Approximate values from a learned model for real and hypothetical materials (not calculations).

crystal  theory  remark  n-type Schottky barrier height [eV]
Fe (110)/1L ZrNCl  ML-r2SCAN+rVV10 with HSE06 band edges  this method failed a lab check  0.07
monolayer HfSe2 on Cd(0001)  ML-r2SCAN+rVV10 with HSE06 band edges  this method failed a lab check  0.18
WSi₂ (110)/1L HfSe₂  ML-r2SCAN+rVV10 with HSE06 band edges  this method failed a lab check  0.24
TiC (100)/1L MoSSe (Se side down)  ML-r2SCAN+rVV10 with HSE06 band edges  this method failed a lab check  0.93
Ti₃C₂Cl₂/1L WSi₂N₄  ML-r2SCAN+rVV10 with HSE06 band edges  this method failed a lab check  1.90
NbS₂/1L HfSe₂  ML-r2SCAN+rVV10 with HSE06 band edges  this method failed a lab check  1.19
Os (10-10)/1L arsenene  ML-r2SCAN+rVV10 with HSE06 band edges  this method failed a lab check  0.99
As (0001)/1L PtS₂  ML-r2SCAN+rVV10 with HSE06 band edges  this method failed a lab check  0.43
Ru (0001)/1L arsenene  ML-r2SCAN+rVV10 with HSE06 band edges  this method failed a lab check  0.86
AuAl₂ (111)/1L BiOBr  ML-r2SCAN+rVV10 with HSE06 band edges  this method failed a lab check  -0.49
Td-WTe₂/1L Sb₂Te₃  ML-r2SCAN+rVV10 with HSE06 band edges  this method failed a lab check  0.29
monolayer WS2 on Os(10-10)  ML-r2SCAN+rVV10 with HSE06 band edges  this method failed a lab check  0.86
monolayer MoS2 on TaN(110)  ML-r2SCAN+rVV10 with HSE06 band edges  this method failed a lab check  0.54
monolayer HfS2 on PdTe2  ML-r2SCAN+rVV10 with HSE06 band edges  this method failed a lab check  0.29
monolayer MoTe2 on Ag(100)  ML-r2SCAN+rVV10 with HSE06 band edges  this method failed a lab check  0.47
Ru (10-10)/1L Sb₂Te₃  ML-r2SCAN+rVV10 with HSE06 band edges  this method failed a lab check  -0.13
VN (100)/1L GaTe  ML-r2SCAN+rVV10 with HSE06 band edges  this method failed a lab check  0.41
monolayer h-BN on Tl(0001)  ML-r2SCAN+rVV10 with HSE06 band edges  this method failed a lab check  2.17
monolayer antimonene on Pd(111)  ML-r2SCAN+rVV10 with HSE06 band edges  this method failed a lab check  1.01
NiSi₂ (110)/1L HfS₂  ML-r2SCAN+rVV10 with HSE06 band edges  this method failed a lab check  0.32
monolayer BiOI on Zn(10-10)  ML-r2SCAN+rVV10 with HSE06 band edges  this method failed a lab check  -0.32
monolayer MoSe2 on Cu3Au(111)  ML-r2SCAN+rVV10 with HSE06 band edges  this method failed a lab check  0.63
NiAl (110)/1L arsenene  ML-r2SCAN+rVV10 with HSE06 band edges  this method failed a lab check  0.66
monolayer SnO on IrO2(110)  ML-r2SCAN+rVV10 with HSE06 band edges  this method failed a lab check  2.24